# Approximate values from a learned model for real and hypothetical materials (not calculations)

With ML-HSE, we obtain for trigonal Be3Al3Ga9Te4As2Se14 (P-3, no. 147) an estimated bandgap energy of 1.99 eV.
Calculations on K2CdGeTe4 (Fddd) with ML-HSE yield an estimated bandgap energy of 1.34 eV.
With ML-HSE, we obtain for Co3MnRhO6 (C2) an estimated bandgap energy of 2.09 eV.
Calculations on triclinic Li2GeO2 (P-1, no. 2) with ML-G0W0 with spin-orbit coupling yield an estimated bandgap energy of 3.18 eV.
Calculations on GdDy2H3S6 (R-3m) with ML-HSE (remark: 4f levels left out) yield an estimated bandgap energy of 3.40 eV.
With ML-HSE, we obtain for rhombohedral Ta3CuNiTe3 (R-3m, no. 166) an estimated bandgap energy of 0.00 eV.
With ML-HSE, we obtain for tetragonal AgHg2AlTe4 (I-4, no. 82) an estimated bandgap energy of 0.94 eV.
With ML-HSE, we obtain for trigonal MgScO(BO3) (P31c, no. 159) an estimated bandgap energy of 5.83 eV.
Calculations on AsMnSbS4 (Cmc21) with ML-HSE yield an estimated bandgap energy of 1.13 eV.
With ML-HSE, we obtain for orthorhombic Cs2ZnZrO4 (Fddd, no. 70) an estimated bandgap energy of 5.04 eV.
With an ML model of an optimally tuned hybrid with spin-orbit coupling, we obtain for tetragonal Cu2GeS3 (P-4n2, no. 118) an estimated bandgap energy of 1.14 eV.
Calculations on orthorhombic ZnIn2GeSb4 (P2221, no. 17) with ML-HSE yield an estimated bandgap energy of 0.38 eV.
Calculations on rhombohedral Na5AgSb2 (R-3m, no. 166) with ML-HSE yield an estimated bandgap energy of 1.10 eV.
With ML-HSE, we obtain for Mn7Cr2Si7O24 (P-6m2) an estimated bandgap energy of 3.30 eV.
Calculations on monoclinic Ag2Hg2SiTeS4 (P21, no. 4) with ML-GW (G0W0@r2SCAN) yield an estimated bandgap energy of 1.46 eV.
With ML-HSE, we obtain for hexagonal Pt2ZrSe4 (P63/mmc, no. 194) an estimated bandgap energy of 0.00 eV.